# A fitted model's guesses for possibly hypothetical materials (not simulated directly)

ML-r2SCANh run on Rb2PuTa3O12 [R-3m] finished: predicted band gap = 2.55 eV
ML-DFT (r2SCAN) run on Lu4Pd7Ge6 [Im-3m], (110) surface finished: surface energy = 1.46 J/m²
ML-DFT (r2SCAN) run on Y3BiS6 [Ia-3] finished: shear modulus = 25.9 GPa
ML-DFT (r2SCAN) run on Ti10C9 [C2/c] finished: shear modulus = 185 GPa
ML-DFT (r2SCAN) run on Ti3MoN4 (211) [Pm-3m] finished: work function = 3.38 eV
an ML model of a dielectric-dependent hybrid with spin–orbit coupling run on KTaO3/KSb0.25Ta0.75O3 heterojunction on a (001) K0.5Na0.5TaO3 substrate (remark: this method failed a lab check) finished: hole barrier from the first layer into the second = 0.19 eV
ML-DFT (r2SCAN) run on Nb2BP [P6_3/mmc] finished: plasma frequency = 3.41 eV
ML-r2SCAN+rVV10 run on SrHg (100) grown on CaWO4 (112) (remark: this method failed a lab check) finished: work of separation = 0.93 J/m²
ML-r2SCAN+rVV10 run on SrCaGe (001) grown on Ca3WO6 (10-1) (remark: this method failed a lab check) finished: work of separation = 1.34 J/m²
an ML model of a dielectric-dependent hybrid with spin–orbit coupling run on β-Ga1.5In0.5O3/β-In0.5Al0.5GaO3 heterojunction on a (010) β-Al0.25In0.25Ga1.5O3 substrate (remark: this method failed a lab check) finished: electron barrier from the first layer into the second = 0.38 eV
ML-DFT (r2SCAN) run on RbScTe4 (001) [P4/nbm] finished: ionization potential = 1.31 eV
ML-DFT (r2SCAN) run on Mn5Ge [C2/m] finished: bulk modulus = 79 GPa